Estimated by a model fitted to DFT

Hf0.5Zr0.5O2 in hafnia's polar orthorhombic form, with Hf and Zr in alternate (001) planes, Y on Hf's site next to interstitial Li by surrogate HSE06 (remark: shallow levels aren't counted) → energy of the 0/-2 transition above the valence band top 5.33 eV
monoclinic ZrO2, 1NN complex of Sn substituting for Zr with the S-on-O substitution by ML-HSE06 (remark: shallow levels aren't counted) → 0/-2 ionization level above the VBM 4.28 eV
wurtzite AlN, nearest-neighbor pair of a nitrogen interstitial and iron substituting for aluminum by estimated HSE06 (remark: shallow levels aren't counted) → transition level for -2/-4 relative to the VBM 5.43 eV
m-HfO2, Nb_Hf-P_O complex by ML-predicted HSE06 (remark: shallow levels aren't counted) → E(+6/+4) − E_VBM 1.63 eV